Values estimated by a neural network for known or invented materials (not calculations)

ML-DFT (r2SCAN) run on amorphous SiO₂/HfO₂ stack with a layer of tantalum oxide at a cation areal density of 10.9×10¹⁴ cm⁻² (remark: a learned potential made the glass; this method failed a lab check; the HfO2 is largely crystalline) finished: Vth shift = -0.220 V
ML-DFT (r2SCAN) run on PbAl2O(BO3)2 [R32] finished: conduction-band effective mass = 1.13 m0